Estimated by a model fitted to DFT

* 4H-SiC (P63mc), Sb on Si's site next to a vacancy of Si: surrogate HSE06 (remark: shallow levels aren't counted) (2-/3-) CTL above the VBM 2.76 eV
* bixbyite In<sub>2</sub>O<sub>3</sub> (No. 206), diffusion of the I<sub>O</sub>-V<sub>O</sub> complex, q=+1: estimated r2SCAN migration barrier 2.89 eV
* Si (Fd-3m), Hf migration by the vacancy mechanism, diamond-cubic, on Si's site, paired with a vacancy of Si, charge -2: ML-r2SCAN migration barrier 2.17 eV
* theta-Al<sub>2</sub>O<sub>3</sub>, S substituting for O next to Zr substituting for Al: surrogate HSE06 pairing energy (positive = bound) for S<sub>O</sub><sup>×</sup> + Zr<sub>Al</sub><sup>×</sup> → (S<sub>O</sub>–Zr<sub>Al</sub>)<sup>×</sup> 0.31 eV
* polar orthorhombic HfO<sub>2</sub> (No. 29), diffusion of the Ba<sub>Hf</sub>-V<sub>Hf</sub> complex, q=-6: estimated r2SCAN migration barrier 3.01 eV
* m-ZrO<sub>2</sub>, P substituting for O next to W substituting for Zr: ML-predicted HSE06 pairing energy (positive = bound) for P<sub>O</sub>′ + W<sub>Zr</sub>′ → (P<sub>O</sub>–W<sub>Zr</sub>)′′ 0.54 eV